Output of a DFT surrogate for materials that may not exist (not simulated directly):

formula	functional	remark	ΔEf [eV/atom]
non-crystalline boron-hydrogen (77 at.% B and 23 at.% H, mass density 2.080 g cm⁻³)	ML-r2SCAN+rVV10	a learned potential made the glass	0.14
non-crystalline silicon lanthanum aluminum oxynitride (Si0.74La0.2Al0.06O0.643N0.818)	ML-r2SCAN+rVV10	a learned potential made the glass	-2.05
amorphous Ga19Se71S10	ML-r2SCAN+rVV10	a learned potential made the glass	-0.21
amorphous Ge43Sn7S50	ML-r2SCAN+rVV10	a learned potential made the glass	-0.19
non-crystalline Al0.53Ti0.28La0.19O1.64	ML-r2SCAN+rVV10	a learned potential made the glass	-3.39
non-crystalline Si0.82N0.1O0.08 (mass density 2.608 g cm⁻³)	ML-r2SCAN+rVV10	a learned potential made the glass	-0.24
a-SiO<sub>2</sub>-MgO-TiO<sub>2</sub>-B<sub>2</sub>O<sub>3</sub> (25.1 mol% MgO, 20.9 mol% TiO<sub>2</sub> and 4.7 mol% B<sub>2</sub>O<sub>3</sub>, balance SiO<sub>2</sub>)	ML-r2SCAN+rVV10	a learned potential made the glass	-2.99
non-crystalline silicon aluminum scandium oxynitride (Si0.47Al0.44Sc0.09O0.745N0.66)	ML-r2SCAN+rVV10	a learned potential made the glass	-2.20
non-crystalline Sb0.56Te0.44	ML-r2SCAN+rVV10	a learned potential made the glass	0.05
amorphous Ag82Nb12B6 oxynitride with 17% N	ML-r2SCAN+rVV10	a learned potential made the glass	-0.89
non-crystalline Al0.38Pb0.34Te0.28	ML-r2SCAN+rVV10	a learned potential made the glass	-0.26
non-crystalline Ge0.53Zr0.17Ta0.15Ba0.15O1.93	ML-r2SCAN+rVV10	a learned potential made the glass	-2.49
non-crystalline Al0.57Ga0.43Ox	ML-r2SCAN+rVV10	a learned potential made the glass	-2.68
non-crystalline Te0.61Sb0.23Ga0.16	ML-r2SCAN+rVV10	a learned potential made the glass	-0.11
non-crystalline W0.42Hf0.39Ti0.19O2.42	ML-r2SCAN+rVV10	a learned potential made the glass	-2.91
a-Cu0.35Zr0.33B0.32	ML-DFT-r2SCAN	a learned potential made the glass	-0.26
amorphous Co90P7B3	ML-DFT-r2SCAN	a learned potential made the glass	0.04
non-crystalline hafnium aluminum silicon oxynitride (Hf0.46Al0.43Si0.11O0.714N0.714)	ML-r2SCAN+rVV10	a learned potential made the glass	-2.41
amorphous Ni58P42	ML-DFT-r2SCAN	a learned potential made the glass	-0.35
amorphous Si90B10 at 2.199 g/cm³	ML-r2SCAN+rVV10	a learned potential made the glass	0.31
non-crystalline Si0.84Zr0.16Ox	ML-r2SCAN+rVV10	a learned potential made the glass	-3.06
amorphous Ta36W29Al29P6	ML-DFT-r2SCAN	a learned potential made the glass	-0.01
non-crystalline Ca0.47Ge0.27Se0.26	ML-r2SCAN+rVV10	a learned potential made the glass	-1.02
non-crystalline silicon-boron-hydrogen (39 at.% Si, 43 at.% B and 18 at.% H, mass density 2.037 g cm⁻³)	ML-r2SCAN+rVV10	a learned potential made the glass	0.20